Compound & Symmetry & System & Theory & Remark & Result \\
\hline
CuLa$_3$GeSe$_7$ & P6$_3$ & V$_\text{La}$ center, at the allowed chemical potentials that minimize its formation energy & ML-r2SCAN with HSE06 band edges & further charges may be stable & formation energy with the Fermi level at midgap 1.42 eV \\
bismuth oxytelluride & I4/mmm & Na$_\text{i}$ center & an ML model of the study of a defect (r2SCAN, against HSE06's band edges) & further charges may be stable & defect formation energy (DFE) with E$_F$ at the center of the band gap, under defect-favoring growth conditions 2.03 eV \\
barium monoaluminate & P6$_3$ & Ba$_\text{i}$ center, at the allowed chemical potentials that minimize its formation energy & ML-r2SCAN with HSE06 band edges & further charges may be stable & formation energy with the Fermi level at midgap -0.81 eV \\
BeZnS$_2$ & R3m & As$_\text{S}$ center & an ML model of the study of a defect (r2SCAN, against HSE06's band edges) & further charges may be stable & defect formation energy (DFE) with E$_F$ at the center of the band gap, under defect-favoring growth conditions 0.62 eV \\
ordered Mg$_{0.25}$Cd$_{0.75}$O & P-43m & Mn$_\text{Cd}$ center, at the allowed chemical potentials that minimize its formation energy & ML-r2SCAN with HSE06 band edges & further charges may be stable & formation energy with the Fermi level at midgap -0.82 eV \\
indium(III) phosphide & F-43m & Sn$_\text{In}$ center, at the allowed chemical potentials that minimize its formation energy & ML-r2SCAN+rVV10 with HSE06 band edges & further charges may be stable & formation energy with the Fermi level at midgap -0.08 eV \\
post-titanite CaGe$_2$O$_5$ & - & F$_\text{O}$ center, at the allowed chemical potentials that minimize its formation energy & ML-r2SCAN with HSE06 band edges & further charges may be stable & formation energy with the Fermi level at midgap -0.16 eV \\
FeSi$_2$P$_4$ & Cm & V$_\text{Si}$ center, at the allowed chemical potentials that minimize its formation energy & ML-r2SCAN with HSE06 band edges & further charges may be stable & formation energy with the Fermi level at midgap 2.65 eV \\
ZrMnMgS$_4$ & Imma & H$_\text{i}$ center, at the allowed chemical potentials that minimize its formation energy & ML-r2SCAN with HSE06 band edges & further charges may be stable & formation energy with the Fermi level at midgap 0.83 eV \\
germanium(IV) sulfide & P4$_2$/nmc & N$_\text{S}$ center, at the allowed chemical potentials that minimize its formation energy & ML-r2SCAN+rVV10 with HSE06 band edges & further charges may be stable & formation energy with the Fermi level at midgap 2.56 eV \\
SrSiN$_2$ & Cmce & V$_\text{N}$ center, at the allowed chemical potentials that minimize its formation energy & ML-r2SCAN with HSE06 band edges & further charges may be stable & formation energy with the Fermi level at midgap 1.59 eV \\
TiCuBiO$_4$ & Aem2 & V$_\text{Cu}$ center, at the allowed chemical potentials that minimize its formation energy & ML-r2SCAN+rVV10 with HSE06 band edges & further charges may be stable & formation energy with the Fermi level at midgap 0.08 eV \\